Task: estimate the ML-r2SCAN meta-GGA result for Ca4SmGdTaNbO12 [I4/m].
Answer: energy separation to the next conduction band of the same spin 0.04 eV

Task: estimate the ML-r2SCAN meta-GGA result for Ni3InGa2 [P-3m1].
Answer: abs((N_↑ − N_↓)/(N_↑ + N_↓)) at EF 7.5 %

Task: estimate the ML-r2SCAN+rVV10 result for Li4PuOs2I12Br3 [R-3].
Answer: valence-band hole effective mass within the ab plane 3.6 m₀

Task: estimate the ML-r2SCAN meta-GGA result for Sr7Ca8Cu7RuF48 [P-31c].
Answer: highest zone-centre LO frequency 564 cm⁻¹

Q: What does ML-r2SCAN meta-GGA give for Y2CoPdCu2In2 [Cm]?
A: The largest magnetic moment from the spin density integrated over an atomic sphere is 1.68 μ_B.

Q: What does ML-r2SCAN+rVV10 give for CsNpIn2I6 [R3]?
A: The predicted direct band gap is 1.77 eV.

Task: estimate the ML-r2SCAN meta-GGA result for Pt3Ni2Zn4 [C2/m].
Answer: reflectivity at 650 nm 63.7 %

Q: What does ML-r2SCAN with HSE06's shift give for melt-quenched amorphous 91.9TeO2·8.1Al2O3 (remark: a learned potential made the glass; this method failed a lab check)?
A: The n at 633 nm is 2.098.

Q: What does ML-HSE06 hybrid DFT give for CrBiSb [Pmn21]?
A: The predicted energy gap including spin-orbit interaction is 0.00 eV.

Task: estimate the ML-HSE06+SOC result for the Al0.1875In0.8125As/In0.3125Al0.4375Ga0.25Sb heterojunction on InAs(110).
Answer: predicted band gap Eg of In0.8125Al0.1875As 0.56 eV

Task: estimate the ML-r2SCAN meta-GGA result for Sr2ScAlTe5 [Cmc21].
Answer: r²SCAN bandgap excluding SOC 1.27 eV

Task: estimate the ML-r2SCAN meta-GGA result for VCu5Al2 [P4/mmm].
Answer: product of bulk resistivity and mean free path (ρ0λ) along the optimal axis 17.3 ×10⁻¹⁶ Ω m²

Task: estimate the ML-r2SCAN meta-GGA result for Tl2SnGe3O11 [R3].
Answer: longitudinal piezoelectric g constant maximised over direction 19 mV m/N

Q: What does ML-r2SCAN meta-GGA give for V5Zn2Ge5Pd3 [Pmm2]?
A: The ωp,max is 1.84 eV.

Q: What does ML-r2SCAN+rVV10 give for Rb3Bi3USe8 [R-3m]?
A: The volume per atom is 33.3 Å³/atom.

Q: What does ML-r2SCAN+U give for Ca2Co(SeO3)3 [P-1] (temp. 300 K)?
A: The heat-capacity-weighted anharmonic linewidth (% of frequency) is 3.79.